Cd0.9375Zn0.0625Te/Cd0.4375Hg0.5625Te heterostructure (substrate: Hg0.625Zn0.375Te(001)) by ML-HSE06 + spin-orbit coupling (remark: this method failed a lab check) → electron barrier from the first layer into the second -0.68 eV
Sc5IrGa4 [P4/mmm] by ML-r²SCAN → energy of formation -0.74 eV per atom